Estimated by a model fitted to DFT

At the surrogate HSE06 hybrid DFT level, a complex of a Lu-on-Al substitution and a Zn-on-Al substitution in rhombohedral AlLaO$_{3}$ (R$\bar{3}$c) shows a pairing energy for (Lu$_{\mathrm{Al}}$-Zn$_{\mathrm{Al}}$)$^{2+}$ from Lu$_{\mathrm{Al}}^{+}$ + Zn$_{\mathrm{Al}}^{+}$ (positive if bound) of 0.26 eV. At the ML-predicted HSE06 hybrid DFT level, a complex of a F-on-S substitution and a native S interstitial in tungstenite (S$_{2}$W) (P6$_{3}$/mmc) shows a pairing energy for (F$_{\mathrm{S}}$-S$_{\mathrm{i}}$)$^{0}$ from F$_{\mathrm{S}}^{0}$ + S$_{\mathrm{i}}^{0}$ (positive if bound) of 0.94 eV. According to ML-predicted HSE06 hybrid DFT, Ni on Y's site next to S on O's site in cubic Y2O3 (Ia-3) has a pairing energy for (Ni$_{\mathrm{Y}}$-S$_{\mathrm{O}}$)$^{3-}$ from Ni$_{\mathrm{Y}}^{3-}$ + S$_{\mathrm{O}}^{0}$ (positive if bound) of 1.28 eV. According to ML-predicted HSE06 hybrid DFT, Cd on Be's site next to interstitial C in wurtzite BeO (P63mc) has a pairing energy for neutral defects (positive if bound) of 0.9 eV. At the ML-HSE06 hybrid DFT level, a complex of a Sn-on-Si substitution and an interstitial Li atom in 4H-CSi (P6$_{3}$mc) shows a pairing energy for (Sn$_{\mathrm{Si}}$-Li$_{\mathrm{i}}$)$^{-}$ from Sn$_{\mathrm{Si}}^{0}$ + Li$_{\mathrm{i}}^{-}$ (positive if bound) of 0.34 eV. At the ML-estimated HSE06 hybrid DFT level, a complex of a B-on-Al substitution and a Mo-on-Al substitution in θ-Al$_{2}$O$_{3}$ shows a pairing energy for (B$_{\mathrm{Al}}$-Mo$_{\mathrm{Al}}$)$^{-}$ from B$_{\mathrm{Al}}^{0}$ + Mo$_{\mathrm{Al}}^{-}$ (positive if bound) of 0.49 eV. According to ML-HSE06 hybrid DFT, a complex of a Ga-on-Ge substitution and an interstitial Cr atom in zincblende Si$_{0.5}$Ge$_{0.5}$ (F$\bar{4}$3m) (compositionally ordered alloy) has a pairing energy for (Ga$_{\mathrm{Ge}}$-Cr$_{\mathrm{i}}$)$^{0}$ from Ga$_{\mathrm{Ge}}^{-}$ + Cr$_{\mathrm{i}}^{+}$ (positive if bound) of 0.55 eV. At the ML-HSE06 hybrid DFT level, a complex of an interstitial Li atom and an interstitial vanadium atom in 2H-MoS$_{2}$ shows a pairing energy for (Li$_{\mathrm{i}}$-vanadium$_{\mathrm{i}}$)$^{3+}$ from Li$_{\mathrm{i}}^{+}$ + vanadium$_{\mathrm{i}}^{2+}$ (positive if bound) of -0.67 eV.